tetragonal In₂GeTe (I-42d), temperature: 300
functional: ML-r2SCAN+rVV10
directionally averaged lattice thermal conductivity κl at room temperature for a monoisotopic composition (Peierls–Boltzmann equation, r2SCAN): 6 W/m·K

amorphous GaScO3 on GaSb
functional: ML-r2SCAN with hybrid band edges
remark: a learned potential made the glass; this method failed a lab check
CBO (insulator minus the semiconductor): 1.3 eV

triclinic Ba₅Ti₂N₆ (P-1)
functional: ML-r2SCAN+U and HSE06
static dielectric constant ε0: 22

monoclinic LaScC₂ (Pm), migration of the scandium interstitial, path: the easiest
functional: ML-r2SCAN on a learned potential's paths
diffusion energy barrier: 0.7 eV

trigonal V₂Si₄B₁₈Pt₃Au₆ (P3m1)
functional: ML-r2SCAN+rVV10
predicted energy gap: 0.0 eV

2L-MoO₃
functional: ML-r2SCAN+rVV10
remark: this method failed a lab check
interlayer separation energy: 0.38 J/m²

In₀.₄₃₇₅Ga₀.₅₆₂₅As/AlAs₀.₈₇₅P₀.₁₂₅ heterostructure on In₀.₅Al₀.₅As(001)
functional: ML-HSE06 + spin-orbit coupling
remark: this method failed a lab check
conduction band discontinuity ΔEc (positive if higher in the second layer): 0.5 eV

Fe₆₇Co₂₃Si₁₀ metallic glass
functional: ML-r²SCAN
remark: a learned potential made the glass
density ρ: 7.6 g/cm3

Al₀.₃₇₅Ga₀.₆₂₅As₀.₃₇₅Sb₀.₆₂₅/Al₀.₃₇₅Ga₀.₆₂₅As heterostructure on GaAs(110)
functional: ML-HSE06 + spin-orbit coupling
remark: this method failed a lab check
conduction band discontinuity ΔEc (positive if higher in the second layer): 0.2 eV

CuScSe2 (P2/m), Cu migration by the vacancy mechanism, charge: 2, path: the easiest
functional: ML-HSE06 on a learned potential's paths
diffusion energy barrier: 0.9 eV

amorphous 61.3Bi₂O₃-38.7CaO (mol%)
functional: ML-r²SCAN
remark: a learned potential made the glass
DC dielectric constant: 21

ZrRu/InP (110) metal-semiconductor junction
functional: ML-r2SCAN with HSE06 band edges
remark: this method failed a lab check
barrier height ΦBn: 0.3 eV

hexagonal Li₄Ca₄Sb₃As (P6₃/mmc)
functional: ML-r²SCAN
G: 34 GPa

ZnFe4SbPd8Au8 (Pmmm)
functional: ML-r²SCAN
bulk modulus K: 158 GPa

monoclinic MnV₂ZnS₂ (C2/m), neutral vacancy on the sulfur sublattice (v_S), sulfur chemical potential at its upper limit
functional: ML-r²SCAN
defect formation enthalpy ΔHf: 3.3 eV

InAs/AlAs₀.₂₅Sb₀.₇₅ heterostructure on In₀.₇₅Al₀.₂₅As(001)
functional: ML-HSE06 + spin-orbit coupling
remark: this method failed a lab check
conduction band discontinuity ΔEc (positive if higher in the second layer): 1.2 eV